compound	space group	system	method	remark	result
MoYSi₂ (101̄1) surface	P6₃/mmc, #194	-	ML-DFT (r2SCAN)	-	work function 3.6 eV
β-Ga₂O₃/β-In₀.₅Ga₁.₅O₃ heterostructure, strained to β-Ga₂O₃ (010)	-	-	an ML model of a dielectric-dependent hybrid + SOC	this method failed a lab check	electron barrier from the first layer into the second -0.5 eV
In0.6875Al0.3125As/In0.3125Al0.375Ga0.3125As on GaAs(001)	-	-	ML-HSE06 + SOC	this method failed a lab check	electron barrier from the first layer into the second 0.2 eV
PtPdSi₂ (111) surface	P2₁/m, #11	-	ML-RPBE	-	adsorption energy of O by RPBE -0.7 eV
CuAlTe₂ (001) (I4̄2d)/GaAs (111)A (F4̄3m) stack, coincidence cell 2	-	-	ML-r2SCAN+rVV10 with HSE06 band edges	-	valence offset (film less substrate) 0.1 eV
LaAgBi2	P4/nmm	(112) surface	ML-r2SCAN+rVV10	-	surface energy 0.9 J/m²
amorphous In20Sb6S74	-	-	ML-hybrid DFT (HSE06)	a learned potential made the glass	estimated gap without tail states 2.0 eV
CaReN3	Cmme	-	ML-DFT (r2SCAN)	-	bulk modulus 83 GPa
amorphous Ba52Ta48 oxide	-	-	ML-r2SCAN+rVV10	a learned potential made the glass	Young's modulus 51 GPa
LaMg2Pd2Ga2	R-3m	-	ML-DFT (r2SCAN)	without LO-TO splitting	highest zone-center phonon frequency 250 cm⁻¹
AlNdSrO₄	Cmcm, #63	-	ML-rev-vdW-DF2	-	formation energy -3.3 eV per atom
V₃Ge on a ZnTe (110) substrate	-	-	ML-DFT (r2SCAN)	-	interface energy 1.3 J/m²
amorphous titanium zirconium oxynitride (Ti₀.₇₄Zr₀.₂₆O₀.₉₃₈N₀.₇₀₈)	-	-	ML-r2SCAN+rVV10	a learned potential made the glass	formation energy -2.6 eV/atom
In₂Ge₃MoN₄	P42₁2, #90	-	ML-DFT (r2SCAN)	-	estimated band gap 0.0 eV
a-Mo₀.₅H₀.₃₅C₀.₁₅ (mass density 1.921 g cm⁻³)	-	-	ML-r2SCAN+rVV10	a learned potential made the glass	formation energy 0.2 eV/atom
Im-3 IrP3(100) on P63/mmc Ru(0001)	-	-	ML-r2SCAN+rVV10	this method failed a lab check	work of separation 3.5 J/m²
ScAuSe₂ (0001) surface	R3̄m, #166	-	ML-r2SCAN+D4	-	ionization potential 5.7 eV
a-Se₀.₇₉Si₀.₁₇Ga₀.₀₄	-	-	ML-r2SCAN+D3	a learned potential made the glass	formation energy -0.2 eV/atom
Nd2BC	Cmcm	(111) surface	ML-DFT (r2SCAN)	-	work function 2.6 eV
Ta₂Se–ML HfS₂ interface	-	-	ML-r2SCAN+rVV10	-	unrelaxed work of separation 0.4 J/m²
Y5Pd2Al	I4/mcm	(101) surface	ML-DFT (r2SCAN)	-	surface energy 1.1 J/m²
Ca₀.₆₄Ti₀.₃Cr₀.₀₆ metallic glass	-	-	ML-DFT (r2SCAN)	a learned potential made the glass	formation energy 0.2 eV/atom
Be₃ZnSe₃S	Pmn2₁, #31	-	ML-DFT (r2SCAN)	-	static dielectric constant 8
Zn3P2S8	I-4m2	-	ML-DFT (r2SCAN)	-	mean electron effective mass 1.1 electron masses
Ag₂Ti₄SbO₄	P2/m, #10	-	ML-DFT (r2SCAN)	-	formation energy -2.1 eV per atom
SnSrYb₂N	P4/mmm, #123	-	ML-r2SCAN+rVV10	-	shear modulus 53 GPa
CuAu(101) on ZrO2(110) (polar orthorhombic hafnia structure)	-	-	ML-r2SCAN+rVV10 with HSE06 band edges	-	electron barrier 2.5 eV
W₃AgIn₃VDy₃O₂₁	P1̄, #2	-	ML-DFT (r2SCAN)	-	shear modulus 58 GPa
ZrN (100) (Fm3̄m)/NiSb₂ (010) (Pnnm) junction	-	-	ML-r2SCAN+rVV10	this method failed a lab check	work of separation 1.5 J/m²
MoYN₃	P2₁/m, #11	at 300 K	ML-DFT (r2SCAN)	-	isotopically pure lattice thermal conductivity 11 W/(m K)
Al₀.₃₁₂₅Ga₀.₆₈₇₅As₀.₇₅P₀.₂₅/Cd₀.₆₈₇₅Mg₀.₃₁₂₅Se₀.₉₃₇₅Te₀.₀₆₂₅ heterostructure, strained to GaAs (110)	-	-	ML-HSE06 + SOC	this method failed a lab check	electron barrier from the first layer into the second -0.7 eV
AlSc₆Te₄ (130) surface	Cmcm, #63	-	ML-DFT (r2SCAN)	-	surface energy 0.7 J/m²